| Crystal | Functional | Unrelaxed interfacial cleavage energy [J/m2] |
|---|---|---|
| monolayer α-In2Se3 (tetrahedral In down) on Cu(111) | ML-r2SCAN+rVV10 | 0.7 |
| 1L-GeS contacted by Sb (011̄2) | ML-r2SCAN+rVV10 | 0.4 |
| 1L-SnS₂ contacted by TiSe₂ | ML-r2SCAN+rVV10 | 0.2 |
| 1L-PbI₂ contacted by Ta₂Se | ML-r2SCAN+rVV10 | 0.2 |
| 1L-BiOI contacted by TiS₂ | ML-r2SCAN+rVV10 | 0.2 |
| 1L-GeSe contacted by Au (110) | ML-r2SCAN+rVV10 | 1.1 |
| monolayer BiOBr on VSe2 | ML-r2SCAN+rVV10 | 0.2 |
| monolayer WSi2N4 on Sn(101) | ML-r2SCAN+rVV10 | 0.3 |
| 1L-SnS₂ contacted by Hf (0001) | ML-r2SCAN+rVV10 | 8.5 |
| 1L-GeS contacted by NiSi₂ (111) | ML-r2SCAN+rVV10 | 1.1 |
| 1L-BiOCl contacted by PtTe | ML-r2SCAN+rVV10 | 0.2 |
| monolayer MoSe2 on WSi2(110) | ML-r2SCAN+rVV10 | 0.8 |
| monolayer PdS2 on Bi(01-12) | ML-r2SCAN+rVV10 | 0.4 |
| 1L-h-BN contacted by In (001) | ML-r2SCAN+rVV10 | 0.3 |
| monolayer phosphorene on Pd(111) | ML-r2SCAN+rVV10 | 2.8 |
| 1L-BiOI contacted by PdTe₂ | ML-r2SCAN+rVV10 | 0.2 |